Estimates, from a fitted model

# ML-estimated minimum direct gap [eV]; ML-estimated Debye temperature [kelvin]; ML-estimated band gap [eV]; ML-estimated electronic permittivity; ML-estimated shear modulus [GPa]
Dy3RhO6 2.83 403 2.32 4.67 71
Ag4SeO5 [C2/c] 1.24 215 1.59 5.2 16.9
KV3Te6S 0.27 158 0.10 11.1 12.6
NaTbP1.8As0.2S6 3.08 252 2.61 5.4 17.3
LuTi2F9 3.33 357 2.99 1.98 33.6
Cs2Sr2MnF10 4.73 242 3.50 2.22 16.7
DyCd2Sn2As5 0.78 222 0.49 14.0 26.8
TlInGeSe4 2.11 161 1.83 7.2 12.4
WCl4 1.55 163 1.50 4.58 10.5
B2H3N4PbS 3.17 257 2.75 4.34 15.9
CsLaO2 4.45 270 4.48 3.76 34.0
K2La4Sn2S11 2.56 242 2.16 5.7 21.7
La0.5Bi1.5S3 1.38 218 0.95 11.8 24.3
Ge3As2Se9 1.83 176 1.81 7.9 12.1
AlNaGeAs2 1.51 265 1.39 9.1 22.5
Na3NbSe4 2.15 174 2.40 5.01 8.4
Sn0.79In0.21S 1.47 216 1.26 11.5 20.0
Cs2AgBiBr2.89I3.11 2.20 124 2.05 5.2 8.3
Mn0.57V1.43O3 1.42 473 1.10 5.4 52
Li2PdN2 2.05 479 1.17 7.8 57
Na2NiC2 1.50 342 1.47 7.1 21.5
K2Si2Se5 [#11] 3.04 163 2.87 4.28 7.7
CeAs3O9 3.98 359 3.84 3.12 33.9
Ba3GaN3 1.28 244 1.12 6.7 25.9